Estimates, from a fitted model

So the ML-estimated band gap of Ba3As2Sn2S4 is 1.7 electron-volts.